Neural-network predictions:

| formula | symmetry | functional | DOS at EF [per eV per atom] |
|---|---|---|---|
| Sc6IrSn2 | P-62m | ML-r2SCAN meta-GGA | 0.72 |